Estimated by a model fitted to DFT

Compound; Functional; Remark; Result
Zn(0001) deposited on YbHg(111); ML-estimated r2SCAN+rVV10; -; ideal work of separation (W_sep) 1.58 J/m²
P-6m2 WN(10-10) on Fm-3m Cu(100); ML-estimated r2SCAN+rVV10; -; ideal work of separation (W_sep) 2.01 J/m²
Fm-3m NaBr(100) on I-42m Cu2CdSiTe4(001); ML-estimated r2SCAN+rVV10; -; ideal work of separation (W_sep) 0.32 J/m²
RbLuO2(0001) deposited on SnO(001); ML-estimated r2SCAN+rVV10; -; ideal work of separation (W_sep) 0.22 J/m²
SiC(11−20) (4H structure)/Rh(001) interface; ML-estimated r2SCAN+rVV10; this method failed its lab check; separation work 4.3 J/m²
Al(110) deposited on Cu3Al(100); ML-estimated r2SCAN+rVV10; -; ideal work of separation (W_sep) 2.35 J/m²
C-ended WC(0001) (tungsten carbide type)/K(110) interface; ML-estimated r2SCAN+rVV10; this method has passed no lab check, and failed one on pairs that react; separation work 1.64 J/m²
Fd-3m LaRu2(110) on Pnma Ru4Si3(001); ML-estimated r2SCAN+rVV10; -; ideal work of separation (W_sep) 4.49 J/m²
MoGe2(001) deposited on ThSiO4(100); ML-estimated r2SCAN+rVV10; this method failed a lab check: work of separation; ideal work of separation (W_sep) 1.45 J/m²
rhombohedral Ga2O3(01-12) deposited on CdP2(010); ML-estimated r2SCAN+rVV10; -; ideal work of separation (W_sep) 0.8 J/m²
Fm-3m Ag(110) on Fm-3m KBr(100); ML-estimated r2SCAN+rVV10; this method failed a lab check: work of separation; ideal work of separation (W_sep) 0.38 J/m²
CoSn(0001) deposited on SrPd5(10-10); ML-estimated r2SCAN+rVV10; -; ideal work of separation (W_sep) 3.37 J/m²
ThS2(100) deposited on AlSb(100); ML-estimated r2SCAN+rVV10; -; ideal work of separation (W_sep) 0.94 J/m²
In(001) deposited on TaS3(10-2); ML-estimated r2SCAN+rVV10; -; ideal work of separation (W_sep) 0.42 J/m²
Pm-3m LaPd3(111) on P-6m2 NbN(10-11); ML-estimated r2SCAN+rVV10; -; ideal work of separation (W_sep) 2.84 J/m²
Pd2Si(0001) deposited on Bi3Se4(0001); ML-estimated r2SCAN+rVV10; -; ideal work of separation (W_sep) 1.2 J/m²
Cmcm YGe3(010) on Fd-3m Ge(100); ML-estimated r2SCAN+rVV10; this method failed a lab check: work of separation; ideal work of separation (W_sep) 2.41 J/m²
PbS(111) deposited on WS2(0001); ML-estimated r2SCAN+rVV10; -; ideal work of separation (W_sep) 0.25 J/m²
Zr(0001) deposited on Sr2TiO4(110); ML-estimated r2SCAN+rVV10; this method failed a lab check: work of separation; ideal work of separation (W_sep) 2.19 J/m²
TiGe2(010) deposited on InP(110); ML-estimated r2SCAN+rVV10; this method failed a lab check: work of separation; ideal work of separation (W_sep) 1.19 J/m²
Sr3Ti2O7(001) deposited on Sr2Sn(001); ML-estimated r2SCAN+rVV10; -; ideal work of separation (W_sep) 0.64 J/m²
NiAl(110) on TiO2(110) (brookite structure); ML-estimated r2SCAN+rVV10; this method failed a lab check: a work of adhesion's change between two substrates; separation work 0.84 J/m²
TaAs(103) deposited on InNbO4(010); ML-estimated r2SCAN+rVV10; this method failed a lab check: work of separation; ideal work of separation (W_sep) 0.91 J/m²
Au(110) deposited on fcc Co(111); ML-estimated r2SCAN+rVV10; -; ideal work of separation (W_sep) 2.85 J/m²